Task: estimate the ML-DFT (r2SCAN) result for CaAg<sub>3</sub>BiPt<sub>7</sub>Au<sub>3</sub> (space group No. 166).
Answer: lowest bare plasma energy over all polarisations 3.0 eV

Q: What does ML-DFT (r2SCAN) give for the La-Au-Ir compound La<sub>2</sub>Au<sub>4</sub>Ir<sub>5</sub> (space group No. 8)?
A: The lowest bare plasma energy over all polarisations is 2.0 eV.

Task: estimate the ML-DFT (r2SCAN) result for the indium iridium fluoride In<sub>2</sub>Ir<sub>4</sub>F (space group No. 65).
Answer: lowest bare plasma energy over all polarisations 1.9 eV

Task: estimate the ML-DFT (r2SCAN) result for the Sc-Pt compound Sc<sub>3</sub>Pt<sub>2</sub> (space group No. 127).
Answer: lowest bare plasma energy over all polarisations 2.3 eV

Q: What does ML-DFT (r2SCAN) give for the Hf-Rh-Ir compound Hf<sub>2</sub>Rh<sub>5</sub>Ir (space group No. 38)?
A: The lowest bare plasma energy over all polarisations is 4.8 eV.

Q: What does ML-DFT (r2SCAN) give for the Hf-Pd-Ag compound HfPd<sub>2</sub>Ag (space group No. 139)?
A: The lowest bare plasma energy over all polarisations is 4.2 eV.

Q: What does ML-DFT (r2SCAN) give for the Ba-Sr-Ca-Pd compound BaSr<sub>2</sub>CaPd (space group No. 123)?
A: The lowest bare plasma energy over all polarisations is 2.5 eV.

Q: What does ML-DFT (r2SCAN) give for the Ag-Au-Mg compound Ag<sub>3</sub>Au<sub>2</sub>Mg<sub>3</sub> (space group No. 1)?
A: The lowest bare plasma energy over all polarisations is 6.8 eV.